Estimates for ideal, clean interfaces

Q: What does surrogate r2SCAN+rVV10 give for Cmcm ZrSi$_2$(010)/Fm$\bar{3}$m ScSb(100)?
A: The separation work is 2 J/m2.

Q: What does surrogate r2SCAN+rVV10 give for P31c Si$_3$N$_4$(10$\bar{1}$0)/Pnma CaTiO$_3$(001)?
A: The separation work is 3.3 J/m2.

Task: estimate the surrogate r2SCAN+rVV10 result for Pmc2$_1$ ScAlN$_2$(110) [wurtzite (10-10)]/P$\bar{4}$m2 Ga$_2$AsP(100) [zincblende (110)].
Answer: separation work 1.2 J/m2

Q: What does surrogate r2SCAN+rVV10 give for Pbcm CaNb2O4(010) on P3121 GeO2(10-10)?
A: The separation work is 2.2 J/m2.

Task: estimate the surrogate r2SCAN+rVV10 result for P6$_3$/mmc WSe$_2$(0001)/C2/c GdNbO$_4$(110).
Answer: separation work 0.3 J/m2

Task: estimate the surrogate r2SCAN+rVV10 result for Pm$\bar{3}$m NbO(100)/P6$_4$22 TaSi$_2$(0001).
Answer: separation work 4.2 J/m2

Q: What does surrogate r2SCAN+rVV10 give for P4/mmm MnAl(001)/I4/mcm Fe$_2$B(001)?
A: The separation work is 4.6 J/m2.

Task: estimate the surrogate r2SCAN+rVV10 result for P63/mmc ZrNi3(10-10) on Im-3m Nb(110).
Answer: separation work 4.5 J/m2

Task: estimate the surrogate r2SCAN+rVV10 result for I4/mcm Ta$_2$Si(101)/Cmcm CaTi$_2$O$_4$(001).
Answer: separation work 2.5 J/m2

Task: estimate the surrogate r2SCAN+rVV10 result for Fd-3m LaRu2(100) on F-43m ZnTe(100) (remark: this method failed a lab check: work of separation).
Answer: separation work 1.9 J/m2

Task: estimate the surrogate r2SCAN+rVV10 result for Pm$\bar{3}$m NbRh$_3$(110)/Pm$\bar{3}$m LaAlO$_3$(110) (remark: this method failed a lab check: work of separation).
Answer: separation work 2.4 J/m2

Task: estimate the surrogate r2SCAN+rVV10 result for Pmmn CuTe(001) on C2/c Cu6Sn5(110).
Answer: separation work 0.6 J/m2